Output of a DFT surrogate for real and hypothetical materials (not simulated directly)

We ran ML-rev-vdW-DF2 on PAs4 (space group R-3m) and found that its magnetic moment is 0.000 μB per atom.
When Mg2Er2Se5 (space group P-3m1) is calculated with ML-r2SCAN+rVV10 and r2SCAN, the electron polaron coupling constant α is 1.59.
We ran ML-r2SCAN+rVV10 on a tetragonal SrTiN<sub>2</sub>(001)/tetragonal WSi<sub>2</sub>(001) junction and found that its shortest distance across the interface is 1.81 Å.
We ran ML-r2SCAN+rVV10 on rhombohedral In<sub>7</sub>Se<sub>10</sub> (space group No. 155) and found that its 12 component of the elastic stiffness tensor in Voigt notation is 12 GPa.
We ran ML-HSE06 hybrid DFT on monoclinic CH<sub>4</sub>LiN<sub>3</sub> (space group No. 14) and found that its normal-incidence reflectivity from ε<sub>∞</sub> is 0.0598.
We ran ML-r2SCAN meta-GGA on Li2 Mg1 Si1 Te4 (space group I-42m) and found that its band gap E<sub>g</sub> neglecting spin-orbit coupling (r2SCAN) is 1.70 eV.
When triclinic Na<sub>4</sub>In<sub>2</sub>Se<sub>5</sub> (space group No. 2) is calculated with ML-r2SCAN+rVV10, the energy spacing of the two uppermost valence bands is 0.035 eV.
We ran ML-r2SCAN meta-GGA on TcSnSb3Pd4Ru3 (space group Imm2) and found that its total DOS at the Fermi energy calculated with SOC is 0.530 per eV per atom.
When rhombohedral Fe<sub>7</sub>NiW<sub>8</sub> (space group No. 166) is calculated with ML-r2SCAN meta-GGA, the reflectance at 550 nm is 57.8 %.
When Na2PuCl4F2 (space group C2/m) is calculated with ML-r2SCAN+U, the spontaneous magnetization is 0.215 T.
When Ca4SnZn3 (space group Pmm2) is calculated with ML-r2SCAN meta-GGA, the maximum plasma energy ħω_p is 4.90 eV.
When tungsten bronze K<sub>2</sub>LaNb<sub>5</sub>O<sub>15</sub> (absolute temperature 300 K) is calculated with ML-r2SCAN+U, the κ<sub>L</sub> along c is 2.90 W m⁻¹ K⁻¹.
We ran ML-r2SCAN meta-GGA on rhombohedral BeS (space group No. 160) and found that its ω<sub>max</sub> is 706 cm⁻¹.
We ran ML-r2SCAN+U on orthorhombic Cs<sub>2</sub>KTiF<sub>6</sub> (space group No. 71) and found that its electron mass parallel to the c-axis is 17.3 m0.
When orthorhombic Hf<sub>12</sub>PtGa<sub>3</sub> (space group No. 47) is calculated with ML-r2SCAN meta-GGA, the interconnect figure of merit ρλ is 18.2 ×10⁻¹⁶ Ω m².
We ran ML-r2SCAN+rVV10 shifted to the HSE06 gap on rhombohedral S<sub>12</sub>H<sub>18</sub> (space group No. 148) and found that its refractive index in the long-wavelength limit is 1.85.
We ran ML-r2SCAN meta-GGA on rhombohedral ScTaAgGe<sub>3</sub> (space group No. 166) and found that its imaginary dielectric function ε<sub>2</sub> (interband only) at 0.75 eV is 37.2.
We ran ML-r2SCAN meta-GGA on Ta4Al3Rh (space group Pmmm) and found that its minimum plasma frequency is 3.53 eV.
We ran ML-r2SCAN+rVV10 on orthorhombic CsSm<sub>2</sub>Ag<sub>3</sub>Te<sub>5</sub> (space group No. 63) and found that its electron mass parallel to the c-axis is 1.13 m0.
When tetragonal Cs<sub>2</sub>RaNb<sub>2</sub>O<sub>7</sub> (space group No. 139) is calculated with ML-r2SCAN meta-GGA, the m<sub>dh</sub>* is 6.3 m0.
We ran ML-r2SCAN+U and HSE06 on monoclinic NaTaMnW<sub>3</sub>O<sub>12</sub> (space group No. 4) and found that its largest squared electromechanical coupling factor for thickness-shear vibration is 1.4 %.
We ran ML-r2SCAN meta-GGA on Ac2InTe (space group P63/mmc) and found that its bulk modulus is 42 GPa.
We ran ML-HSE06 hybrid DFT on cubic RbMgBi (space group No. 215) and found that its bandgap calculated with spin–orbit coupling (SOC) is 0.25 eV.
We ran ML-r2SCAN meta-GGA on orthorhombic CaMg<sub>3</sub>Ga<sub>2</sub> (space group No. 71) and found that its θ<sub>D</sub> is 368 K.